A machine-learned model estimated all of the following values to approximate the stated functional; they are not calculations or measurements. Some random noise has been added.

Here the neutral-pair binding energy (positive when the pair is more stable than its separate neutral parts) for one Ag atom in place of a host Ge atom in the first coordination shell of the Sn_Ge substitutional defect in SiGe, ordered as zinc blende (the real alloy is random) is given by ML-estimated HSE06 as -0.19 eV.
Applied to LaInO3(010) (orthorhombic perovskite structure) covered first with 4.9 atoms of N per square nanometre and then with Ag(111) (remark: not checked against measurements), ML-estimated r2SCAN gives the relaxed interfacial work of separation as 0.6 J/m².
In the ML-estimated r2SCAN+rVV10 description of Nb(110) in contact with Ta2C(01-11) (anti-CdI2 structure) across an interface containing 10.3 Al atoms per square nanometre (remark: this method has passed no lab check, and failed one on pairs that react), the relaxed work of adhesion is about 3.6 J/m².
The ML-estimated r2SCAN functional places the work of separation for Sr(111) in contact with ζ-Fe2N-type V2C(111) across an interface containing Si at a dose of 1.3e15 cm^-2 (remark: not checked against measurements) at 1.96 J/m2.
For the product of the Co interstitial falling into a single Sn vacancy in rutile SnO2, the ML-estimated HSE06 pair binding strength (energy by which the neutral pair lies below its separate neutral constituents) is about 9.0 eV.
